Estimated by a model fitted to DFT

the hexagonal MgB₂(101̄0)/hexagonal Ni₃N(0001) interface was studied in ML-r2SCAN+rVV10, where its W_sep equals 4.74 J/m2.
Within ML-r2SCAN+rVV10, the orthorhombic Pd₇Se₄(110)/hexagonal ZrNi₃(101̄0) interface is found to have a W_sep of 3.27 J/m2.